At the ML-DFT-HSE06 level, Ag2CuVTe4 (space group P2/c) shows a refr. index of 3.33.

At the ML-r²SCAN and r²SCAN+rVV10 level, CdMgS2 (space group P3m1) shows a refr. index of 2.13.

At the ML-HSE06, of the electrons alone, at long wavelengths level, PdV2O6 (space group I-4) shows a refr. index of 2.20.

According to ML-DFT-HSE06, Cu2MoSe4 (space group P-42m) has a refr. index of 2.58.

According to ML-r²SCAN+U+rVV10 and HSE06, C5H11MnSbO6 (space group Cc) has a refr. index of 1.624.

According to ML-DFT-r2SCAN, ScAl(BO3)2 (space group R-3) has a refr. index of 1.84.

At the ML-r²SCANh, of the electrons alone, at long wavelengths level, Sr2CS4 (space group P21/m) shows a refr. index of 2.03.

At the ML-DFT-HSE06 level, CaPtGa2O5 (space group P1) shows a refr. index of 2.04.